Estimated by a model fitted to DFT

| Crystal | Theory | Remark | Interfacial work of separation [J m⁻²] |
|---|---|---|---|
| film of TiSe2(0001) on KAuO2(011) | surrogate r2SCAN+rVV10 | this method failed a lab check: work of separation | 0.39 |
| P42/mnm ZnF2(101) on P3121 Te(10-10) | surrogate r2SCAN+rVV10 | - | 0.3 |